Every entry in this file is a machine-learned estimate of what the listed functional would return, not a calculated or measured result. Some random noise has been added.

In estimated r2SCAN, the segregation energy associated with the rhodium/silicon(111) interface with an extra Nb atom between lattice sites (remark: an idealized interface) is -3.0 eV.
Estimated r2SCAN interfacial work of separation (both surfaces relaxed, impurity retained by the one that binds it more strongly) for the copper(001)/VSi-terminated trivanadium silicide (001) interface after the addition of Si at 5.7 atoms per nm² (remark: not checked against measurements): 2.5 J/m2.
For the gold(001)/yttrium fluoride (111) boundary decorated with a sheet density of 1.2e15 Cr atoms per cm² (remark: this method failed a lab check: a work of adhesion's change between two substrates), the relaxed separation work at the estimated r2SCAN+rVV10 level of theory is about 0.9 J/m2.
The entry for the titanium aluminide (101)-on-tantalum monoboride (111) interface carrying a sheet density of 1.2e15 N atoms per cm² (remark: not checked against measurements) records the estimated r2SCAN work of separation after relaxation as 2.3 J/m2.
Applied to quartz-structured silica(0001) covered first with P at a coverage of 0.54 ML and then with titanium nitride (001) (remark: not checked against measurements), estimated r2SCAN gives the relaxed film-substrate work of separation as 0.2 J/m2.
Here the pairing energy (energy cost of separating the pair) for neutral pair from neutral constituents for Ba on Ga's site next to F on O's site in β-Ga2O3 (C2/m) is given by estimated HSE06 as 4.0 eV.
The predicted interfacial dopant segregation energy for one Ni atom in an interstitial position at the buried interface of barium-covered SiGe(110) (remark: an idealized interface), using estimated r2SCAN, is -1.2 eV.
